crystal; symmetry; case; method; remark; result
junction between PbGeO3 and SrZrO3 on a (001) SrTiO3 substrate; -; -; an ML model of a dielectric-dependent hybrid with spin–orbit coupling; this method failed a lab check; electron barrier from the first layer into the second 3.75 eV
PtSe3 (platinum selenide); P21/m, monoclinic; Se vacancy migration, path: the easiest; ML-r2SCAN+rVV10 on a learned potential's paths; -; migration barrier 1.27 eV
amorphous S46As31Te23; -; -; ML-r2SCAN+D3; a learned potential made the glass; formation energy 0.01 eV/atom
In(101) in contact with baryte-structured BaSO4(100); -; -; ML-r2SCAN+rVV10 with HSE06 band edges; -; electron barrier 2.90 eV
B6Ca4In4O2S9; P-3m1, trigonal; -; ML-r2SCAN+rVV10; -; mean lattice thermal conductivity with one isotope of each element at 300 K by the Boltzmann equation in r2SCAN 3.3 W/(m K)
Ir3Ti deposited on a-HfO2, with 4.5 interfacial O atoms per nm²; -; -; ML-DFT (r2SCAN); a learned potential made the glass; unrelaxed work of separation 3.40 J/m²
GaN2SiV4; P2/m, monoclinic; -; ML-hybrid DFT (HSE06); -; predicted band gap 0.00 eV
Ge2Mn3Se2; P4/mbm, tetragonal; -; ML-DFT (r2SCAN); -; shear modulus 22.9 GPa